# Properties predicted by machine learning for known or invented materials (not first-principles results)

According to ML-r²SCAN, an amorphous SiO2/HfO2 stack with a layer of cesium oxide (remark: a learned potential made the glass; this method failed a lab check; the HfO2 is largely crystalline) has a threshold-voltage change (ΔV_TH) of -2.19 V.
At the ML-r²SCAN level, aluminum silicon oxynitride glass (Si/(Al+Si) = 0.4, N/(N+O) = 0.37) (remark: a learned potential made the glass) shows an energy of formation (E_form) of -2.3 eV/atom.
At the ML-r2SCAN with hybrid band edges level, a TiP0.52O1.22/4H-SiC gate stack (remark: a learned potential made the glass; this method failed a lab check) shows a conduction-band offset ΔE_c (Ti1O1.22P0.52 minus 4H-SiC) of -0.4 eV.
According to ML-HSE, Fe1 I3 Th3 (#6) has an estimated VBM–CBM gap of 0.0 eV.
At the ML-r²SCAN level, Ge1 Hf2 Se6 (#72) shows an ion-clamped dielectric constant (r²SCAN) of 8.
According to ML-r2SCAN+rVV10, ZnInOx glass (Zn:In = 89:11) (remark: a learned potential made the glass) has a material density of 5.7 g/cm³.
At the ML-r²SCAN level, the interface between ScHf and ZrO2, with 4.5 O/nm² at the interface (remark: a learned potential made the glass; this method failed a lab check) shows an effective gate work function φ_m,eff of 3.5 eV.
According to ML-r2SCAN+U, Fe4 Gd1 Mn3 O12 (#148) has an estimated VBM–CBM gap of 1.0 eV.
According to ML-r2SCAN+rVV10, Dy4 Hg1 Se2 (#139) has a ΔH_f of -1.3 eV/atom.
According to ML-r2SCAN+rVV10, the (010) surface of Ta4Nb6Pt5Se30 (Cm) has a surface energy of 0.7 J/m².
According to ML-r²SCAN, Mg3 Nb8 Sc3 Si8 (#168) has a ΔH_f of -0.6 eV/atom.
According to ML-r2SCAN+rVV10, a dilute N impurity in arsenic (As) (#166) has an impurity solution energy relative to its pure element of 1.9 eV.
At the ML-r2SCAN with HSE06 band edges level, YGa2 on InAlAs2(001) (remark: this method failed a lab check) shows a Schottky barrier height for electrons of 0.3 eV.
At the ML-r2SCAN+rVV10 level, Ba1 V2 (#141) shows a ΔH_f of 0.3 eV/atom.
According to ML-r2SCAN+rVV10 with HSE06 band edges, a Sr2Sn (001) (Pnma)/InP (111)B (F-43m) stack has a valence band offset (Sr2Sn relative to InP) of 0.9 eV.
According to ML-r2SCAN+rVV10 with HSE06 band edges, the F_S defect in potassium bismuth disulfide (KBiS2) (#166) (Δμ at the growth limit of lowest defect ΔH_f) (remark: further charges may be stable) has a formation energy ΔE_f with the Fermi level at the center of the bandgap of 0.3 eV.